Estimates for ideal, clean interfaces

Crystal, Functional, Remark, Result
Ti2GaC(0001) [P6_3/mmc] covered by V(110) [Im-3m], ML-r2SCAN+rVV10, -, separation work 4.5 J m-2
Pnma TiSi(210) on Pnna GeAsSe(001), ML-r2SCAN+rVV10, this method failed a lab check: work of separation, separation work 0.9 J m-2
Fm-3m Ac(111) on Fm-3m VH2(111), ML-r2SCAN+rVV10, -, separation work 1.9 J m-2
Ca(110) [Fm-3m] covered by HfSi(001) [Pnma], ML-r2SCAN+rVV10, -, separation work 1.7 J m-2
HfO2(10-1) [P2_1/c] covered by CrB(111) [Cmcm], ML-r2SCAN+rVV10, this method failed a lab check: work of separation, separation work 1.9 J m-2
GeSb2Te4(0001) [R-3m] covered by Yb(111) [Fm-3m], ML-r2SCAN+rVV10, this method failed a lab check: work of separation, separation work 1.4 J m-2
P4/mmm CuAu(001) on P63/mmc InSe(0001), ML-r2SCAN+rVV10, this method failed a lab check: work of separation, separation work 1 J m-2
Pm-3m MgPd(110) on R-3c Al2O3(0001), ML-r2SCAN+rVV10, this method failed a lab check: work of separation, separation work 1.7 J m-2
R-3m RbTbSe2(0001) on P3121 BiPO4(10-10), ML-r2SCAN+rVV10, -, separation work 0.4 J m-2
PbCl2(001) [Pnma] covered by SrAgP(10-12) [P6_3/mmc], ML-r2SCAN+rVV10, -, separation work 0.9 J m-2
FeRh(111) [Pm-3m] covered by V(111) [Im-3m], ML-r2SCAN+rVV10, -, separation work 5.9 J m-2
Be(0001) on Ni2Si(101) (Co2Si structure), ML-r2SCAN+rVV10, "this method has passed no lab check, and failed one on pairs that react", ideal work of separation (W_sep) 3.4 J m-2
Ni3Se2(11-20) [R32] covered by Pd(100) [Fm-3m], ML-r2SCAN+rVV10, -, separation work 3.2 J m-2
P63/mmc MgMoN2(10-12) on Fm-3m CaSe(100), ML-r2SCAN+rVV10, -, separation work 0.7 J m-2
I4/mcm V5Si3(100) on P63/mmc Co(10-11), ML-r2SCAN+rVV10, -, separation work 4.6 J m-2
CaMg2Sb2(0001) [P-3m1] covered by SiC2N4(111) [Pn-3m], ML-r2SCAN+rVV10, -, separation work 1.1 J m-2